Estimated by a model fitted to DFT

film of Rh(111) on Pd$_2$B(010) by estimated r2SCAN+rVV10 => work of separation 3.7 J/m²
film of Ni$_2$Si(100) on Hf$_2$Te(100) by estimated r2SCAN+rVV10 => work of separation 2.95 J/m²
P6/mmm MgB2(10-11) on I-42d CuInTe2(001) by estimated r2SCAN+rVV10 (remark: this method failed a lab check: work of separation) => work of separation 1.27 J/m²
film of NbAs(001) on HoS(100) by estimated r2SCAN+rVV10 => work of separation 2.33 J/m²
film of Pd$_3$Sn(100) on Pt$_2$Si(100) by estimated r2SCAN+rVV10 => work of separation 3.45 J/m²
film of V$_3$S(100) on Nb$_2$B$_3$(010) by estimated r2SCAN+rVV10 => work of separation 4.58 J/m²
film of K$_2$O(110) on ZnTe(110) by estimated r2SCAN+rVV10 => work of separation 1.09 J/m²
P-6m2 NbN(10-11) on I4/mcm TiSb2(110) by estimated r2SCAN+rVV10 => work of separation 2.55 J/m²
F-43m LuNiSb(100) on I4/mmm Ca4As2O(001) by estimated r2SCAN+rVV10 => work of separation 1.77 J/m²
film of BaSiF$_6$(11$\bar{2}$0) on CsS(101) by estimated r2SCAN+rVV10 => work of separation 0.27 J/m²
film of ZrN(100) on Ag$_2$SiS$_3$(001) by estimated r2SCAN+rVV10 (remark: this method failed a lab check: work of separation) => work of separation 1.08 J/m²
Pnma PdGe(111) on Fm-3m PaN(100) by estimated r2SCAN+rVV10 => work of separation 2.45 J/m²
film of AgGaSe$_2$(110) on ThCl$_4$(101) by estimated r2SCAN+rVV10 => work of separation 0.29 J/m²
film of Ni$_3$N(0001) on Mo(110) by estimated r2SCAN+rVV10 => work of separation 5.36 J/m²
film of AgMg(110) on Sc$_2$Si$_2$O$_7$(110) (thortveitite structure) by estimated r2SCAN+rVV10 (remark: this method failed a lab check: a work of adhesion's change between two substrates) => work of separation 0.94 J/m²
film of Au(111) on HfSi$_2$(101) (C49 structure) by estimated r2SCAN+rVV10 (remark: this method has passed no lab check, and failed one on pairs that react) => work of separation 2.5 J/m²
film of Zr$_3$Ge(100) on Zr(0001) by estimated r2SCAN+rVV10 => work of separation 3.34 J/m²
film of Rh(111) on BeO(11$\bar{2}$0) (wurtzite structure) by estimated r2SCAN+rVV10 (remark: this method failed a lab check: a work of adhesion's change between two substrates) => work of separation 1.05 J/m²
film of W$_2$B(001) on VRh$_3$(100) by estimated r2SCAN+rVV10 => work of separation 6.92 J/m²
P4/mmm PdHg(101) on Fm-3m Au(100) by estimated r2SCAN+rVV10 => work of separation 2.26 J/m²
rubidium hexachloroplatinate (110) (Fm-3m) grown on ScAlN2(110) (Pmc21) [wurtzite (10-10)] by estimated r2SCAN+rVV10 => work of separation 0.62 J/m²
film of MoC(10$\bar{1}$0) on CaZn$_2$P$_2$(0001) by estimated r2SCAN+rVV10 (remark: this method failed a lab check: work of separation) => work of separation 1.47 J/m²
film of NiGe(101) on TiS$_3$(001) by estimated r2SCAN+rVV10 (remark: this method failed a lab check: work of separation) => work of separation 1.12 J/m²
film of ZrH$_2$(112) on Pt(100) by estimated r2SCAN+rVV10 => work of separation 4.15 J/m²